Estimated by a model fitted to DFT

At the surrogate r2SCAN+rVV10 level, cubic ScS (100) deposited on monoclinic Sb2AsS2 (20-1) (remark: this method failed a lab check: work of separation) shows an interface separation energy of 0.6 J/m². At the surrogate r2SCAN+rVV10 level, CsCl-type TmTl (100) deposited on hexagonal Ru (0001) shows an interface separation energy of 3.8 J/m². According to surrogate r2SCAN+rVV10, hexagonal Sr (0001) deposited on trigonal Mg4Ta2O9 (0001) (remark: this method failed a lab check: work of separation) has an interface separation energy of 0.9 J/m². At the surrogate r2SCAN+rVV10 level, L21 Co2FeGa (100) deposited on cubic ZnAl2O4 (100) (remark: this method failed a lab check: work of separation) shows an interface separation energy of 2.8 J/m².